Output of a DFT surrogate for materials that may not exist (not calculations).

film of Li(110) [Im$\bar{3}$m] on YbIn(110) [Pm$\bar{3}$m] by ML-r2SCAN+rVV10 (remark: this method failed a lab check) => work of separation 1.4 J/m²
orthorhombic InIrP [Pnma] by ML-DFT-r2SCAN => estimated band gap 0.0 eV
amorphous Ba48Hf35Zr17 oxynitride with 30% N by ML-r2SCAN+rVV10 (remark: a learned potential made the glass) => density 6.5 g/cm³
triclinic Pb$_3$ZrO$_5$ [P$\bar{1}$] by ML-r2SCAN+rVV10 => mean lattice thermal conductivity with one isotope of each element at 300 K by the Boltzmann equation in r2SCAN 1.9 W/(m K)
junction between PbTiO$_3$ and SrTi$_{0.25}$Zr$_{0.75}$O$_3$ on SrTiO$_3$(001) by an ML model of a dielectric-dependent hybrid+SOC (remark: this method failed a lab check) => electron barrier from the first layer into the second 1.0 eV
SiGe channel with an a-Y$_2$Si$_2$O$_7$ dielectric by ML-r2SCAN with hybrid band edges (remark: a learned potential made the glass; this method failed a lab check) => electron barrier 2.7 eV
monoclinic LiFeP$_2$O$_7$(100) surface [P2$_1$] by ML-r2SCAN+U => ionization potential 7.6 eV
BaLaCuTeSe2 [Cmcm], Ba vacancy by ML-r2SCAN+rVV10 with HSE06 band edges (remark: further charges may be stable) => transition level above valence band (0/-1) 0.1 eV
monoclinic Sb$_4$P$_3$O$_{16}$Se [Cm] by ML-DFT-HSE06 => estimated band gap 1.5 eV
ThI5Ni2 [Amm2] by ML-DFT-PBEsol => shear modulus 8 GPa
film of HfO$_2$(001) [P4$_2$/nmc] on Ge(110) [Fd$\bar{3}$m] by ML-r2SCAN+rVV10 (remark: this method failed a lab check) => work of separation 0.9 J/m²
glassy La$_2$O$_3$-Nb$_2$O$_5$-ZrO$_2$-HfO$_2$ (21.1 mol% ZrO$_2$, 15.8 mol% Nb$_2$O$_5$ and 3.5 mol% HfO$_2$, balance La$_2$O$_3$) by ML-r2SCAN+rVV10 (remark: a learned potential made the glass) => density 6.0 g/cm³
triclinic CaMgHg$_4$O$_4$ [P$\bar{1}$] by ML-DFT-r2SCAN => estimated band gap 1.5 eV
tetragonal MnNi$_2$Rh$_5$ [I4/mmm], neutral point defect $\mathrm{V_{Ni}}$, Ni-rich by ML-DFT-r2SCAN => formation energy 1.7 eV
monoclinic LiLa$_2$AgTe$_2$O$_2$ [P2$_1$], point defect $\mathrm{V_{Ag}}$ by ML-DFT-HSE06 (remark: further charges may be stable) => transition level above valence band (0/-1) 0.1 eV
Sr3GeO [Pnma], Ge and Sr on each other's sites, charge: 0 by ML-r2SCAN+rVV10 => energy to exchange two nearby atoms 7.1 eV
melt-quenched amorphous Co$_{75}$B$_{13}$Si$_6$Al$_6$ by ML-DFT-r2SCAN (remark: a learned potential made the glass; the modulus is about 15% above a fully relaxed glass's) => Young's modulus 169 GPa
monoclinic Ba$_3$Ga$_{10}$GeO$_{20}$(100) surface [C2/m], from the bulk band edges by ML-DFT-r2SCAN => ionization potential 5.8 eV
Ca$_5$P$_3$O$_{12}$F(11$\bar{2}$0) [P6$_3$/m]/Cu$_3$TaTe$_4$(110) [P$\bar{4}$3m] heterostructure, coincidence cell 2 by ML-r2SCAN+rVV10 with HSE06 band edges => valence offset (film less substrate) -3.2 eV
TaCBr homobilayer by ML-r2SCAN+rVV10 (remark: this method failed a lab check) => work of separation 0.28 J/m²
monoclinic Ga$_2$Sc$_4$Si$_6$O$_{21}$ [C2/m] by ML-r2SCAN, quasi-harmonic to first order => mean linear thermal expansion at 300 K by r2SCAN 3 10⁻⁶/K
tetragonal SrPd$_2$Pt$_4$ [I4/mmm] by ML-DFT-r2SCAN => formation energy -0.4 eV per atom
amorphous SiO$_2$/HfO$_2$ with a mixed-oxide dipole layer (50% Be, 50% Te) by ML-DFT-r2SCAN (remark: a learned potential made the glass; this method failed a lab check; the HfO2 is largely crystalline) => threshold shift -0.42 V
monoclinic Y$_8$W$_3$Se$_4$ [C2/m] by ML-r2SCAN+rVV10 => plasma frequency 1.9 eV